Surrogate-model predictions for known or invented materials (not simulated directly).

[ML-DD-r2SCANH with spin-orbit coupling] HfO4SeY2 (R-3m): offset of the lowest direct gap above the band gap computed with DD-r²SCANH = 0.004 eV
[ML-DD-r2SCANH with spin-orbit coupling] K3PtSe2 (C2221): offset of the lowest direct gap above the band gap computed with DD-r²SCANH = 0.057 eV